Rough figures, taken from calculations and perturbed at random.

For the H-N pair (H(i)–N(Se)) in 2H-WSe2, the approximate DFT-HSE06 E_bind for EF at the VBM (positive if bound) is about 1.85 eV.
The value we adopt for the approximate DFT-r2SCAN E_bind for (N(O)-Nb(Sn)) (q = 0) formed from N(O) (q = -1) + Nb(Sn) (q = +1) (positive if bound) of the Nb-N pair (Nb(Sn)–N(O)) in rutile SnO2 (P42/mnm, no. 136) is about 0.79 eV.
The table lists the approximate DFT-HSE06 E_bind for EF at the VBM (positive if bound) for the H-Al pair (H(i)–Al(Ga)) in Ga1 In1 O4 Zn1 (P2/m, no. 10, alloy with ordered site occupancy) as -0.44 eV.
The entry for the Y-Ca pair (Y(Al)–Ca(Al)) in alpha-Al2O3 (R-3c, no. 167) records the approximate DFT-HSE06 E_bind for (Ca(Al)-Y(Al)) (q = +2) formed from Ca(Al) (q = +1) + Y(Al) (q = +1) (positive if bound) as about 0.0 eV.
Property: E_bind for (Ga(Al)-Mg(Al)) (q = +1) formed from Ga(Al) (q = 0) + Mg(Al) (q = +1) (positive if bound); system: the Mg-Ga pair (Mg(Al)–Ga(Al)) in corundum (Al2O3); approximate PBE0 value: -0.34 eV.
[approximate DFT-r2SCAN] The E_bind for (B(Si)-Bi(Si)) (q = 0) formed from B(Si) (q = -1) + Bi(Si) (q = +1) (positive if bound) for the Bi-B pair (Bi(Si)–B(Si)) in diamond cubic Si is about 0.8 eV.
The table lists the approximate DFT-r2SCAN E_bind for (S(O)-Sn(Hf)) (q = +2) formed from S(O) (q = +2) + Sn(Hf) (q = 0) (positive if bound) for the Sn-S pair (Sn(Hf)–S(O)) in m-HfO2 (remark: a level of S_O–Sn_Hf may be missing) as about 0.19 eV.
For the Sn-Al pair (Sn(Ga)–Al(Ga)) in Ga1 In1 O4 Zn1 (P2/m, no. 10, alloy with ordered site occupancy), the E_bind for EF at the CBM (positive if bound) at the approximate DFT-HSE06 level of theory is 0.20 eV.
The short answer is that the approximate PBE0 E_bind for (Cl(O)-Nb(Zr)) (q = +4) formed from Cl(O) (q = +3) + Nb(Zr) (q = +1) (positive if bound) for Cl on O's site next to Nb on Zr's site in monoclinic ZrO2 (P21/c) (remark: the host may rearrange around Cl_O(+3)) is -0.4 eV.
Turning to the S-S pair (S(C)–S(C)) in cubic diamond (C), the approximate DFT-HSE06 E_bind for (S(C)-S(C)) (q = 0) formed from S(C) (q = 0) + S(C) (q = 0) (positive if bound) amounts to 1.61 eV.
[approximate PBE0] The E_bind for (F(O)-Fe(Ga)) (q = 0) formed from F(O) (q = +1) + Fe(Ga) (q = -1) (positive if bound) for F on O's site next to Fe on Ga's site in beta-Ga2O3 (C2/m) is about 0.92 eV.
According to approximate PBE0, the E_bind for (Ge(In)-Sn(In)) (q = +2) formed from Ge(In) (q = +1) + Sn(In) (q = +1) (positive if bound) for the Sn-Ge pair (Sn(In)–Ge(In)) in bixbyite In2O3 (Ia-3, no. 206) equals -0.3 eV.
The predicted E_bind for EF at midgap (positive if bound) for Al on Ga's site next to Zr on Ga's site in β-Ga2O3 (C2/m), using approximate DFT-HSE06, is -0.03 eV.
With approximate PBE0, the E_bind for (Hf(Al)-Hf(Al)) (q = 0) formed from Hf(Al) (q = 0) + Hf(Al) (q = 0) (positive if bound) for the Hf-Hf pair (Hf(Al)–Hf(Al)) in theta-Al2O3 is 1.0 eV.
The E_bind for Fermi level at the host's own trapped hole's level (positive if bound) for the Ga-S pair (Ga(i)–S(O)) in beta-Ga2O3 (C2/m, no. 12) (remark: S_O–Ga_i(+7) may not be converged; S_O(+4) may not be converged; the host may rearrange around S_O(+4)), according to approximate DFT-HSE06, is about -2.89 eV.
Estimated E_bind for EF at the VBM (positive if bound) for the C-Sn pair (C(i)–Sn(Si)) in diamond cubic Si (approximate DFT-HSE06): 0.24 eV.
The approximate DFT-HSE06 data give the E_bind for (Cl(O)-N(O)) (q = 0) formed from Cl(O) (q = +1) + N(O) (q = -1) (positive if bound) for the N-Cl pair (N(O)–Cl(O)) in wurtzite ZnO as 0.66 eV.
